To the reader: each result here is what a machine-learned model estimates the named functional would give, not a calculation or measurement. Some random noise has been added.

When substitutional Zn on the Si site at the Pt2Si/SiGe(110) interface (remark: an idealized interface) is treated with ML-estimated r2SCAN, the energy of segregation (dopant at the optimal interface site minus dopant in the semiconductor) is -0.3 eV.
The predicted segregation energy (minimum dopant energy over interface sites minus its energy within the semiconductor) for the Fe_i defect placed at the YC2 (relaxed from COD 1532420)-on-Si(110) interface (remark: an idealized interface), using ML-estimated r2SCAN, is about -1.9 eV.
In the case of As occupying one Ge site placed at the Pt3Si-on-Ge(111) interface (remark: an idealized interface), the segregation energy (best interface site versus semiconductor bulk, negative values favour pile-up) from ML-estimated r2SCAN is about -1.0 eV.
Turning to one Au atom in an interstitial position at the interface between Pd2Ge and Si(111) (remark: an idealized interface), the ML-estimated r2SCAN segregation energy (dopant energy at the best interface site minus that inside the semiconductor) amounts to about -2.05 eV.
The value we adopt for the ML-estimated r2SCAN interfacial segregation energy of the Cr_i defect placed at the Sr-on-Ge(001) interface (remark: an idealized interface) is -3.5 eV.
This section concerns the Ta_i defect at the plane of contact between LaZn5 and Ge(001) (remark: an idealized interface), whose bulk-to-interface segregation energy in ML-estimated r2SCAN is -2.9 eV.
System: Fe on Ge(110) with C on a host lattice site at the interface (remark: an idealized interface); functional: ML-estimated r2SCAN; dopant segregation energy (positive if the dopant prefers the semiconductor interior to every interface site): about -1.75 eV.
The ML-estimated r2SCAN result for the segregation energy (negative when the best interface site is more stable than a site inside the semiconductor) of a single Ti interstitial at the boundary between SiGe(110) and a film of YGe (remark: an idealized interface) is -1.1 eV.
For an extra Ru atom between lattice sites at the junction of TiSe (relaxed from COD 1538229) and Si(001) (remark: an idealized interface), the ML-estimated r2SCAN bulk-to-interface segregation energy is -1.6 eV.
Within the ML-estimated r2SCAN approximation, the segregation energy for Te occupying one Si site at the plane of contact between CoAl and Si(001) (remark: an idealized interface) takes the value -1.15 eV.
The ML-estimated r2SCAN functional places the segregation energy (best interface site versus semiconductor bulk, negative values favour pile-up) for the amorphous HfO1.22N0.52/SiGe(001) interface with interstitial vanadium (remark: an idealized interface; a learned potential made the glass) at about -1.2 eV.
Entry for the Ta_i defect located at the Si(110)/TaGe2 boundary (remark: an idealized interface): ML-estimated r2SCAN interface segregation energy (lowest-energy interface site minus semiconductor bulk site) = -2.7 eV.
What does ML-estimated r2SCAN give for the interface segregation energy (lowest-energy interface site minus semiconductor bulk site) of one Ag atom in an interstitial position in the interfacial region of Ta5Si3/SiGe(001) (remark: an idealized interface)? -2.42 eV.
Modelling Pd on Si(110) with O at an interstitial site at the interface (remark: an idealized interface) with ML-estimated r2SCAN, one finds that the solute segregation energy (energy with the dopant at its preferred interface site less that with it in the semiconductor) is -0.4 eV.
For interstitial Sc in the interfacial region of CoSi2/Si(111) (remark: an idealized interface), the ML-estimated r2SCAN interfacial dopant segregation energy is about -0.4 eV.
For substitutional S located at the Si(001)/LaGe boundary (remark: an idealized interface), we find the ML-estimated r2SCAN segregation energy (final minus initial energy as the dopant leaves the semiconductor interior for the best interface site) to be -2.7 eV.
Modelling the Zr interstitial at the boundary between Ge(110) and a film of HfGe (remark: an idealized interface) with ML-estimated r2SCAN, one finds that the best-site segregation energy (interface minus semiconductor interior) is -2.60 eV.
For a system consisting of B on the Si sublattice placed at the V-on-SiGe(110) interface (remark: an idealized interface), the ML-estimated r2SCAN segregation energy is -1.4 eV.
